Estimated by a model fitted to DFT

Ta2GaC(0001)/ZrNi3(10-10) stack
functional: ML-estimated r2SCAN+rVV10
work of separation: 5.39 J/m²

WSi2(101)/MgPdF6(0001) stack
functional: ML-estimated r2SCAN+rVV10
remark: this method failed a lab check: work of separation
work of separation: 4.4 J/m²

R32 Ni3Se2(01-12) on Fm-3m PbSe(110)
functional: ML-estimated r2SCAN+rVV10
remark: this method failed a lab check: work of separation
work of separation: 0.78 J/m²

Zr(0001)–NbC(001) interface
functional: ML-estimated r2SCAN+rVV10
remark: this method has passed no lab check, and failed one on pairs that react
work of separation: 3.5 J/m²

SnSe(010) [Cmcm]/Na3As(0001) stack
functional: ML-estimated r2SCAN+rVV10
work of separation: 0.53 J/m²

ZrTe(10-11)/Cr3C2(001) stack
functional: ML-estimated r2SCAN+rVV10
work of separation: 3.16 J/m²

NiMnSb(110)/YP(100) stack
functional: ML-estimated r2SCAN+rVV10
work of separation: 1.39 J/m²

Fm-3m SrO(100) on Im-3 IrP3(100)
functional: ML-estimated r2SCAN+rVV10
work of separation: 0.94 J/m²

P4/nmm LaOCl(001) on R-3m LiRhO2(10-14)
functional: ML-estimated r2SCAN+rVV10
work of separation: 0.53 J/m²

IrO2(110)/AuSn(10-11) stack
functional: ML-estimated r2SCAN+rVV10
work of separation: 2.35 J/m²

VNi3(101)/Zr5Si3(10-11) stack
functional: ML-estimated r2SCAN+rVV10
work of separation: 4.59 J/m²

Ru7B3(0001)/YSi(010) stack
functional: ML-estimated r2SCAN+rVV10
work of separation: 3.37 J/m²

PtIn2(110)/ScSe(100) stack
functional: ML-estimated r2SCAN+rVV10
work of separation: 1.22 J/m²

tetragonal PbTiO3(100)/SrHfO3(101) stack
functional: ML-estimated r2SCAN+rVV10
work of separation: 3.07 J/m²

Fm-3m SrF2(110) on R-3m NaInSe2(10-14)
functional: ML-estimated r2SCAN+rVV10
work of separation: 0.57 J/m²

CuInO2(01-12)/NaYS2(0001) stack
functional: ML-estimated r2SCAN+rVV10
work of separation: 0.5 J/m²

Cu(111)/KErTe2(0001) stack
functional: ML-estimated r2SCAN+rVV10
remark: this method failed a lab check: work of separation
work of separation: 0.36 J/m²

WC(11-20)/ScB12(110) stack
functional: ML-estimated r2SCAN+rVV10
work of separation: 4.56 J/m²

Pnma HfSi(210) on P-6m2 TaN(11-20)
functional: ML-estimated r2SCAN+rVV10
work of separation: 3.27 J/m²

TaB(010)/LaSn3(100) stack
functional: ML-estimated r2SCAN+rVV10
work of separation: 3.46 J/m²

TiSe2(0001)/ErSb(100) stack
functional: ML-estimated r2SCAN+rVV10
work of separation: 0.67 J/m²

SiO2(101) [P41212]/MgCN2(01-12) stack
functional: ML-estimated r2SCAN+rVV10
work of separation: 1.89 J/m²

AuSn(10-11)/AuZn(100) stack
functional: ML-estimated r2SCAN+rVV10
work of separation: 2.1 J/m²

P63/mmc Mg(0001) on Pm-3n Nb3Sn(111)
functional: ML-estimated r2SCAN+rVV10
work of separation: 2 J/m²